According to ML-r2SCAN+rVV10, CuCa2Te (Cmcm, #63) has a bulk modulus of 40 GPa.
At the ML-DFT (r2SCAN) level, HfY8N8F2 (R3m, #160) shows a bulk modulus of 155 GPa.